Compound	Space group	Theory	Result
Y2Ag2SeO3	Ibam	ML-r2SCAN	binding energy of the electron polaron 57 meV
RhNiZn2	I4/mmm	ML-r2SCAN	total density of states (TDOS) at EF 0.31 per eV per atom
CaRh2Bi2	I4/mmm	ML-r2SCAN	Debye sound velocity vD 1.4 km s⁻¹
CaCd7Te8	F-43m	ML-r2SCAN+rVV10 and r2SCAN	binding energy of the electron polaron 10 meV
C16H12BrNO5S	P-1	ML-r2SCAN+rVV10	n-type DOS effective mass 9 mₑ
GeIr2O7	Pnna	ML-r2SCAN+rVV10	magnetic moment 0.00 μ_B/atom
ScNb2O4	Pbcm	ML-r2SCAN	Fröhlich α (holes) 1.2
LaZrCu	Cmcm	ML-r2SCAN	plasmonic figure of merit −ε′/ε″ at 633 nm 0.2
TaRh9Sn2	P-3m1	ML-r2SCAN	ρ 13 g cm⁻³
V2RhAl2	I4/mmm	ML-r2SCAN	wavelength of the dip in reflectivity 530 nm
Ba8Nb3Te12Mo3Rh2	R-3	ML-r2SCAN	imaginary dielectric function ε2 (interband only) at 2 eV 6.6
Np12Si3Po4Ge2Te2Se	C2	ML-r2SCAN	hyperbolic spectral bandwidth Δ(ħω) 0.00 eV
CaAu4Si	Cmcm	ML-r2SCAN	Drude plasma energy (maximum over directions) 5.1 eV
SrRuGe3	P6_3/mmc	ML-r2SCAN	minimum principal-axis bare plasma energy ħω_p,min 1.4 eV
HfRh2Si2	I4/mmm	ML-r2SCAN	negative ratio of transverse to axial strain 0.30
BaCa2Ag2In2	R-3m	ML-r2SCAN	maximum ρλ over the transport axes 28 ×10⁻¹⁶ Ω m²